Estimated by a model fitted to DFT

formula, theory, remark, work of separation [J m-2]
P4/mmm TiAl(001) on Fm-3m Co2MnAl(100), ML-r2SCAN+rVV10, -, 5.73
K2Se3(100) (Cmc21) deposited on TiPtSn(110) (F-43m), ML-r2SCAN+rVV10, -, 1.83
ScGe(010) (Cmcm) deposited on HgCdO2(11-1) (C2/m), ML-r2SCAN+rVV10, this method failed a lab check: work of separation, 2.61
Fm-3m K2O(111) on R-3m RbErS2(0001), ML-r2SCAN+rVV10, -, 0.65
Pm-3m TiRe(110) on P4/mbm Ta3B2(100), ML-r2SCAN+rVV10, -, 5.38
HoTl(100) (Pm-3m) deposited on RbF(100) (Fm-3m), ML-r2SCAN+rVV10, this method failed a lab check: work of separation, 0.63
Ag3Sn(001) (Pmmn) deposited on LaNbO4(010) (C2/c), ML-r2SCAN+rVV10, this method failed a lab check: work of separation, 0.5
HfSi2(111) with an Ag(111) overlayer, ML-r2SCAN+rVV10, "this method has passed no lab check, and failed one on pairs that react", 2
YPo(100) (Fm-3m) deposited on CuAl2(101) (I4/mcm), ML-r2SCAN+rVV10, -, 1.4
P-3m1 HfTe2(0001) on P-62m Pd2Si(10-10), ML-r2SCAN+rVV10, -, 0.93
Pnnm PtGe2(010) on Fm-3m Pt(110), ML-r2SCAN+rVV10, -, 3.5
Zr3GeO8(001) (I-42m) deposited on NiTiO3(10-11) (R-3), ML-r2SCAN+rVV10, -, 1.48